Surrogate-model predictions

ML-estimated hybrid DFT (HSE06) gives Li migration by the vacancy mechanism in GaN (space group P63mc) (wurtzite, on Ga's site, paired with a vacancy of Ga, charge -5) a migration barrier of 2.02 eV.